Properties predicted by machine learning for known or invented materials (not calculations):

We ran ML-r²SCAN with HSE06 band edges on Zr on Ho's site in HoWO4Cl [C2/m] (in the growth that favours it most) (remark: further charges may be stable) and found that its formation energy with Fermi level in mid gap is 0.2 eV.

When the (131) surface of NbFeH3 [Cmcm] is calculated with ML-RPBE, the adsorption energy of H by RPBE is -0.2 eV.

We ran ML-HSE06 on the triclinic CuNb₃O₆(101̄) surface [P1̄, no. 2] (from the bulk band edges) and found that its ionization energy is 4.8 eV.

We ran ML-r2SCAN on monoclinic AlBe₂Rh₃ [Cm, no. 8] and found that its bulk modulus is 214 GPa.

When the (221) surface of ScRh [Pm-3m] is calculated with ML-r²SCAN+rVV10, the work function is 3.6 eV.

When YCu5 on GaN(000-1) is calculated with ML-r2SCAN, the interface energy is 0.9 J/m².

When interstitial lanthanum in orthorhombic BiLaTe₃ [Cmcm, no. 63] is calculated with ML-DD-RSH-CAM (remark: further charges may be stable), the transition level above valence band (+1/0) is 0.8 eV.

When 1L BiOCl/Rh(111) is calculated with ML-r²SCAN+rVV10 with HSE06 band edges (remark: this method failed a lab check), the electron barrier is -0.1 eV.

When tetragonal C₄In₃Ir [P4/mmm, no. 123] is calculated with ML-r2SCAN, the plasma frequency is 4.6 eV.

When the hydrogen interstitial in orthorhombic VCu₂RbS₄ [Ama2, no. 40] is calculated with ML-HSE06 (remark: further charges may be stable), the transition level above valence band (+1/0) is 0.6 eV.

When hexagonal Hf₃AgN₂ [P6₃/mmc, no. 194] is calculated with ML-r2SCAN, the formation energy is -1.3 eV/atom.

When CaCo4(OH)2Se4 [P-3m1] is calculated with ML-HSE06+D3, the predicted band gap is 1.7 eV.

When monolayer SnSe2 on Zr(10-10) is calculated with ML-r²SCAN+rVV10, the unrelaxed work of separation is 7.5 J/m².

We ran ML-RPBE on the (11-21) surface of CuAu6In2 [P-62m] and found that its adsorption energy of C by RPBE is 4.0 eV.

We ran ML-r²SCAN with HSE06 band edges on dysprosium at the calcium position in monoclinic Ca₄SrO₅ [C2/m, no. 12] (in the growth that favours it most) (remark: further charges may be stable) and found that its formation energy with Fermi level in mid gap is -1.4 eV.

We ran ML-r2SCAN on a neutral tellurium vacancy in trigonal SnBa₄GeTe₆ [P31m, no. 157] (Te-rich) and found that its formation energy is 2.6 eV.

When rhombohedral Tl₂Zn₃Te₆ [R3, no. 146] is calculated with ML-TASK, the predicted band gap is 1.1 eV.

When a neutral nickel vacancy in tetragonal Ni₉VSi₂ [P4/mmm, no. 123] (Ni-rich) is calculated with ML-r2SCAN, the formation energy is 1.4 eV.

When Pm-3m Pd3Sn(100) on Pca21 ZrO2(210) is calculated with ML-r²SCAN+rVV10 with HSE06 band edges (remark: this method failed a lab check), the electron barrier is 2.3 eV.

We ran ML-r²SCANh on cubic BiAl₃Ga₁₂P₁₆ [I4̄3m, no. 217] and found that its formation energy is -0.5 eV/atom.

We ran ML-r²SCAN+rVV10 with HSE06 band edges on the sodium interstitial in cubic PbS [Fm3̄m, no. 225] (in the growth that favours it most) (remark: further charges may be stable) and found that its formation energy with Fermi level in mid gap is 1.1 eV.

When orthorhombic VSrO₃Cl [Pnma, no. 62] is calculated with ML-r²SCAN+rVV10, the predicted band gap is 2.6 eV.

We ran ML-r2SCAN on YHf3Ru4 [R-3m] and found that its formation energy is -0.7 eV/atom.

When orthorhombic Ru₃La₂Ge₅ [Ibam, no. 72] is calculated with ML-r2SCAN, the bulk modulus is 135 GPa.